Estimated by a model fitted to DFT

Crystal & Symmetry & System & Theory & Result \\
\hline
HfSiO4 & I41/amd & -1 state of N atom at an interstitial site, zircon-type & surrogate HSE06 & hopping barrier for long-range diffusion 1.46 eV \\
YF3 & Pnma & -1 state of the interstitial As atom, orthorhombic & estimated r2SCAN & rate-limiting migration barrier 0.65 eV \\